Estimated by a model fitted to DFT

C (Fd-3m), Al on C's site next to I on C's site; ML-predicted HSE; E_bind (energy cost of separating the pair) for Al_C[1−] + I_C[2+] ⇌ (Al_C–I_C)[1+]: 2.96 eV
monoclinic HfO2 (No. 14), Co-N pair (Co_i–N_O); ML-HSE; E_bind (energy cost of separating the pair) for N_O[1−] + Co_i[2+] ⇌ (N_O–Co_i)[1+]: 0.99 eV
alpha-Al2O3, Cu-S pair (Cu_i–S_O); surrogate HSE; E_bind (energy cost of separating the pair) for S_O[0] + Cu_i[1+] ⇌ (S_O–Cu_i)[1+]: 0.58 eV
4H-SiC (P63mc), Cl on C's site next to Te on C's site; ML-predicted HSE; E_bind (energy cost of separating the pair) for Cl_C[1+] + Te_C[0] ⇌ (Cl_C–Te_C)[1+]: 0.54 eV
ordered Hf0.5Zr0.5O2 (No. 7), Re-Al pair (Re_Hf–Al_Hf), chemically ordered alloy; estimated HSE; E_bind (energy cost of separating the pair) for Al_Hf[1−] + Re_Hf[2−] ⇌ (Al_Hf–Re_Hf)[3−]: -0.09 eV
diamond cubic Si, N-Ag pair (N_Si–Ag_Si); estimated HSE; E_bind (energy cost of separating the pair) for Ag_Si[0] + N_Si[1+] ⇌ (Ag_Si–N_Si)[1+]: 1.61 eV
monoclinic ZrO2 (P21/c), Na on Zr's site next to O on Zr's site; ML-estimated HSE; E_bind (energy cost of separating the pair) for Na_Zr[1−] + O_Zr[0] ⇌ (Na_Zr–O_Zr)[1−]: 1.6 eV